(100) In2ScN3 surface (Cmc21, no. 36) by ML-r2SCAN -> VBM depth below vacuum 5.14 eV
amorphous B2O3–SiO2–CaO (49.3 mol% B2O3, 37.3 mol% SiO2, 13.4 mol% CaO) by ML-r2SCAN (remark: a learned potential made the glass) -> DC dielectric constant 4.47